Surrogate-model predictions for real and hypothetical materials:

With ML-r2SCAN, we obtain for La3Sc3Ta4N10O4 in R-3m a volume of 12.9 Å3/atom. Calculations on YCu3Ga in Cmcm with ML-r2SCAN yield a volume of 16.1 Å3/atom. Calculations on La2Rh4C3Se in P-1, no. 2 with ML-r2SCAN yield a volume of 16.2 Å3/atom. Calculations on VSiPt2 in Amm2 with ML-r2SCAN yield a volume of 14.8 Å3/atom. Calculations on K2ZrTe3O12 in R-3m, no. 166 with ML-r2SCAN yield a volume of 15.2 Å3/atom. With ML-r2SCAN, we obtain for Cs2LaPu3O12 in C2/m, no. 12 a volume of 18.6 Å3/atom. With ML-r2SCAN, we obtain for ScGa7Zn5 in Imm2, no. 44 a volume of 16.8 Å3/atom. Calculations on DyHfB4 in P-6m2, no. 187 with ML-r2SCAN yield a volume of 11.0 Å3/atom. Calculations on Ni4CdI in I4/mmm with ML-r2SCAN yield a volume of 16.5 Å3/atom. With ML-r2SCAN+rVV10, we obtain for Cr3WP4 in P-1, no. 2 a volume of 14.0 Å3/atom. Calculations on KV3O7 in Pmmn, no. 59 with ML-r2SCAN+U yield a volume of 14.0 Å3/atom. Calculations on ScAgSb2 in P4/nmm, no. 129 with ML-r2SCAN yield a volume of 22.8 Å3/atom.